Estimated by a model fitted to DFT

compound  case  functional  result
monoclinic HfO2  copper atom at an interstitial site beside niobium in place of one hafnium atom  surrogate HSE06  neutral complex dissociation energy 1.23 eV
4H-SiC  Si-site vanadium neighboring Cu at an interstitial site  ML-HSE06  binding energy of the complex (> 0 is attractive) for vanadium_Si⁺ + Cuᵢ⁺ -> (vanadium_Si–Cuᵢ)²⁺ 0.22 eV